According to ML-DFT-r2SCAN, Y2Pd5Au5 (C2/m) has a least unscreened plasma energy over polarisations of 3.6 eV.
According to ML-r2SCAN+rVV10, C4H4N6O7 (P-1, #2) has a Debye temperature of 310 K.